Surrogate-model predictions

monoclinic HfO2, complex formed by a vacancy on the Hf sublattice and an O interstitial | estimated HSE06 | pair binding energy for (V_Hf-O_i)^{4-} formed from V_Hf^{4-} + O_i^{0} (> 0 is attractive) 1.27 eV